Estimates for ideal, clean interfaces

ZnO(10−10)/Al(111) interface by estimated r²SCAN+rVV10 (remark: this method failed a lab check: a work of adhesion's change between two substrates) → interface separation energy 1.6 J/m2
cubic Ir(110) covered by cubic Ca(111) by estimated r²SCAN+rVV10 → work of separation per unit area 3.79 J/m2
CsCl-type PrMg(100) covered by Cu3Au-type VIr3(110) by estimated r²SCAN+rVV10 → work of separation per unit area 4.19 J/m2
Pm-3m Sc3InN(110) on R-3m KNdTe2(10-14) by estimated r²SCAN+rVV10 (remark: this method failed a lab check: work of separation) → work of separation per unit area 1.03 J/m2